Approximate values: calculated results with some random noise added.

For the energy change on moving from the main interface site to an interstitial site in the interior of GaAs for Cl as an interstitial at the interface of Al0.5Ga0.5As on GaAs(001) (1.56×10¹⁴ per cm²), the approximate hybrid DFT (HSE06) value is 0.24 eV.
The approximate PBE0 (2+/0) transition level above the valence band for Ga on Al's site next to a vacancy of O in alpha-Al2O3 (R-3c) is about 3.28 eV.
This section concerns migration of the N<sub>O</sub>–V<sub>O</sub> pair in corundum Al<sub>2</sub>O<sub>3</sub> (+1 charge state), whose energy at the top of the highest solute-atom jump in approximate hybrid DFT (HSE06) is 1.5 eV.
In approximate DFT (r2SCAN), the (1+/0) donor level above the valence band associated with the complex formed by O at the Se position and Re at the W position in 2H-WSe<sub>2</sub> (No. 194) is about 0.18 eV.
Modelling a substitutional phosphorus impurity at the amorphous-Ti<sub>0.50</sub>Si<sub>0.50</sub>-on-Si contact (sample 11, atomic plane 1, Si site 3, first shell of 6 Ti and 2 Si) with approximate HSE06 (VASP, unrelaxed, k points: 2), one finds that the electron SBH shift is -0.07 eV.
Approximate r2SCAN+rVV10 puts the W<sub>sep</sub> for P6<sub>3</sub>/mmc Zn(0001) on top of P6<sub>3</sub>/mmc ZrNi<sub>3</sub>(0001) at 2.78 J m-2.
For a Σ5(310) grain boundary in Cu (structure 2) with C at interstitial site 2, the ΔE<sub>seg</sub> per defect at the approximate r2SCAN (Ansatz, on a learned potential's structure, coarse mesh) level of theory is -0.13 eV.
Next is the complex formed by Mo at the W position and O at the S position in tungstenite (WS<sub>2</sub>) (No. 194), where approximate DFT (r2SCAN) puts the E(d = 5.06 Å) − E(nearest pair) for q = 0 (lowest found) at -0.25 eV.
If you need the unrelaxed W<sub>sep</sub> for a crystalline WN gate on a-ZrO<sub>2</sub>, interfacial oxygen 7 nm⁻² (remark: a learned potential made the glass), approximate DFT (r2SCAN) gives 3.75 J m-2.
Result for the complex formed by a substitutional Ge atom and an interstitial N atom in c-Si, approximate hybrid DFT (HSE06) level, E<sub>b</sub> (E<sub>F</sub> at the CBM, positive means attraction): -0.1 eV.
The value we adopt for the approximate PBE0 (2-/4-) transition level above the valence band of the complex formed by Mg at the Hf position and Mg at the Hf position in ordered Hf<sub>0.5</sub>Zr<sub>0.5</sub>O<sub>2</sub> (No. 7, compositionally ordered alloy) (remark: the host may rearrange around Mg_Hf–Mg_Hf(-2); Mg_Hf–Mg_Hf(-4) can rearrange into a lower defect; Mg_Hf–Mg_Hf(-4) may not be converged) is about 2.35 eV.
In approximate hybrid DFT (HSE06), the metastable (2-/3-) triple acceptor level below the conduction band associated with the complex formed by Al at the Hf position and Si at the Hf position in monoclinic HfO<sub>2</sub> (remark: some electrons of Al_Hf–Si_Hf(-3) may be the host's own) is 0.60 eV.
The approximate HSE06 with spin–orbit coupling result for the band offset VBM(Al<sub>0.4375</sub>Ga<sub>0.5625</sub>As) − VBM(Al<sub>0.625</sub>Ga<sub>0.375</sub>As) of the Al<sub>x</sub>Ga<sub>1−x</sub>As (x = 0.4375)/Al<sub>x</sub>Ga<sub>1−x</sub>As (x = 0.625) interface on GaAs(001) is about 0.06 eV.
Applied to the BaTiO<sub>3</sub>/BaZr<sub>x</sub>Ti<sub>1−x</sub>O<sub>3</sub> (x = 0.5) interface on BaTiO<sub>3</sub>(001), approximate dielectric-dependent hybrid with spin–orbit coupling gives the band offset VBM(BaTiO<sub>3</sub>) − VBM(BaZr<sub>0.5</sub>Ti<sub>0.5</sub>O<sub>3</sub>) as about 0.31 eV.
Note that the approximate r2SCAN+rVV10 with HSE06 band edges electron barrier height for the Sn(100)–Pb-terminated tetragonal perovskite-type PbTiO<sub>3</sub>(100) interface is about 1.62 eV.
Within approximate hybrid DFT (HSE06), the migration barrier height along [0 0 1] for Zr<sub>i</sub> migration in α-quartz GeO<sub>2</sub> (+2 charge state) (remark: At the highest saddle the closed shell isn't the lowest electronic state) comes to 2.60 eV.
Property: metastable (2+/1+) double donor level below the conduction band; system: the complex formed by O on the N site and a N monovacancy in sinoite (Si<sub>2</sub>N<sub>2</sub>O); approximate hybrid DFT (HSE06) value: about 4.45 eV.
